To the reader: each result here is what a machine-learned model estimates the named functional would give, not a calculation or measurement. Some random noise has been added.

With surrogate r2SCAN+rVV10, the impurity-modified work of separation for the Au(001)/NiGe(011) (MnP structure) stack with H at 0.43 monolayer coverage between the layers (remark: this method has passed no lab check, and failed one on pairs that react) is about 1.8 J/m².
Method: surrogate r2SCAN+rVV10; property: work of adhesion (energy per area to part the interface into relaxed surfaces, leaving the impurity where the energy is lower); structure: SrMoO3(110) (cubic perovskite structure) covered first with 0.81 ML of Cr and then with Ag(001) (remark: this method has passed no lab check, and failed one on pairs that react); value: 2.3 J/m².
Note on a complex of a single S atom replacing Si and Mg substituting for Si at nearest-neighbour separation in Si: defect-pair binding energy (all species neutral, positive for attraction) with surrogate HSE06 is 2.85 eV.
Next is Sr occupying one Si site and substitutional Mo in adjacent positions in the Si (Fd-3m) lattice, where surrogate HSE06 puts the binding energy (energy released when two neutral defects form a neutral pair) at 2.5 eV.
In this work, the segregation energy (energy change on moving the dopant from inside the semiconductor to its most stable interface site) for Pt2Ge on Ge(001) with Se on a host lattice site at the interface (remark: an idealized interface) at the surrogate r2SCAN level is -1.7 eV.
Note on wurtzite BeO containing Ba at a site normally held by Be and interstitial Cu as nearest neighbours: complex binding energy (sum of the two neutral formation energies minus that of the neutral pair) with surrogate HSE06 is about 1.22 eV.
Note on the interface between Sb(0001) and tugarinovite-type MoO2(010) containing a sheet density of 4.7e14 F atoms per cm² (remark: not checked against measurements): film-substrate work of separation (including relaxation, with the impurity remaining on the surface where it is more stable) with surrogate r2SCAN is about 0.1 J/m².
If surrogate r2SCAN is used for the Fe_i defect at the boundary between SiGe(001) and a film of Ta5Si3 (relaxed from COD 1528331) (remark: an idealized interface), the resulting segregation energy per dopant atom is -3.15 eV.
